Estimated by a model fitted to DFT

We ran ML-hybrid DFT (HSE06) on the Ga_{Al}-Zr_{La} complex in rhombohedral lanthanum aluminum oxide and found that its binding energy (positive if they attract) (Ga_Al(0) + Zr_La(0) → Ga_Al–Zr_La(0)) is 0.11 eV.
We ran ML-estimated hybrid DFT (HSE06) on the Ga_{P}-Si_{In} complex in indium(III) phosphide (remark: shallow levels aren't counted) and found that its transition level above valence band (0/-1) is 0.85 eV.
When Vac_{Ga}-mediated Ti_{Ga} diffusion in gallium antimonide (-2 charge state) is calculated with ML-DFT (r2SCAN), the migration barrier is 1.78 eV.
We ran ML-estimated hybrid DFT (HSE06) on B on In's site next to Cl on As's site in CuAu-I ordered InGaAs2 (space group P-4m2) (an ordered alloy) and found that its binding energy (positive if they attract) (B_In(0) + Cl_As(+1) → B_In–Cl_As(+1)) is 0.25 eV.
When the Cl_{i}-O_{i} complex in 4H-silicon carbide (space group P63mc) is calculated with ML-estimated hybrid DFT (HSE06), the binding energy (positive if they attract) (between neutral defects) is 1.21 eV.
We ran ML-estimated hybrid DFT (HSE06) on the As_{Ge}-C_{i} complex in alpha-quartz germanium oxide (space group P3121) and found that its binding energy (positive if they attract) (As_Ge(+1) + C_i(+2) → As_Ge–C_i(+3)) is -1.1 eV.
When the W_{Al}-H_{i} complex in corundum (aluminium oxide) is calculated with ML-estimated hybrid DFT (HSE06) (remark: shallow levels aren't counted), the transition level below conduction band (-2/-3) is 0.03 eV.
When As on Si's site next to Br on O's site in α-quartz SiO2 (space group P3221) is calculated with ML-estimated hybrid DFT (HSE06), the binding energy (positive if they attract) (As_Si(+1) + Br_O(+1) → As_Si–Br_O(+2)) is -0.93 eV.
We ran ML-predicted DFT (r2SCAN) on Br interstitial migration in bixbyite scandium(III) oxide (-1 charge state) and found that its migration barrier is 1.69 eV.
We ran ML-DFT (r2SCAN) on Vac_{Zn}-mediated Sn_{Zn} diffusion in zinc(II) selenide (neutral) and found that its migration barrier is 1.58 eV.
We ran surrogate hybrid DFT (HSE06) on the Vac_{O}-F_{i} complex in bixbyite indium sesquioxide and found that its binding energy (positive if they attract) (v_O(+2) + F_i(-1) → v_O–F_i(+1)) is 1.51 eV.
We ran surrogate hybrid DFT (HSE06) on the Li_{Ga}-Y_{Ga} complex in gallium(III) nitride (remark: shallow levels aren't counted) and found that its transition level above valence band (0/-1) is 0.7 eV.
When the Mg_{Zn}-Mn_{Zn} complex in zinc(II) oxide is calculated with ML-estimated hybrid DFT (HSE06) (remark: shallow levels aren't counted), the transition level above valence band (+1/0) is 0.97 eV.
When the Ta_{Hf}-F_{i} complex in monoclinic HZO (space group Pc) (ordered alloy structure) is calculated with ML-estimated hybrid DFT (HSE06), the binding energy (positive if they attract) (Ta_Hf(-3) + F_i(-1) → Ta_Hf–F_i(-4)) is 0.01 eV.
We ran surrogate DFT (r2SCAN) on Ta interstitial migration in bulk 2H-molybdenum(IV) sulfide (+3 charge state) and found that its migration barrier is 1.57 eV.
We ran ML-predicted hybrid DFT (HSE06) on the C_{N}-Zn_{Si} complex in orthorhombic disilicon dinitride oxide (space group Cmc21) and found that its binding energy (positive if they attract) (C_N(0) + Zn_Si(-2) → C_N–Zn_Si(-2)) is -0.02 eV.